ML-r2SCAN gives LaRh₃Si₂ in Imma an unscreened Drude plasma frequency ħω_p of 2.71 eV.
ML-r2SCAN predicts that Fe₄Hf₄Sb₇ in I4/mmm has an unscreened Drude plasma frequency ħω_p of 2.89 eV.
ML-r2SCAN gives CuGaPd₂ in Fm3̄m an unscreened Drude plasma frequency ħω_p of 7.21 eV.
ML-r2SCAN predicts that Ag₆Al₄GaLaNi in Cmcm has an unscreened Drude plasma frequency ħω_p of 4.30 eV.
ML-r2SCAN gives Y4Mn8Ni3RhN4 in P4/mmm an unscreened Drude plasma frequency ħω_p of 2.10 eV.
ML-r2SCAN predicts that Fe₃Ir₅PtRh₄V in Amm2 has an unscreened Drude plasma frequency ħω_p of 3.43 eV.
ML-r2SCAN predicts that Y4GeCr3 in P21/m has an unscreened Drude plasma frequency ħω_p of 1.79 eV.
ML-r2SCAN+rVV10 predicts that Gd₃OW in R32 has an unscreened Drude plasma frequency ħω_p of 1.92 eV.
ML-r2SCAN predicts that Al₂LiPt₂ in Pmmn has an unscreened Drude plasma frequency ħω_p of 6.25 eV.
ML-r2SCAN+rVV10 gives As₄Pd₂Sr₃ in Imm2 an unscreened Drude plasma frequency ħω_p of 2.79 eV.
ML-r2SCAN predicts that SrAg4Cl9 in I4/mcm has an unscreened Drude plasma frequency ħω_p of 1.29 eV.
ML-r2SCAN gives HfRh₆Y₅ in Cmmm an unscreened Drude plasma frequency ħω_p of 4.47 eV.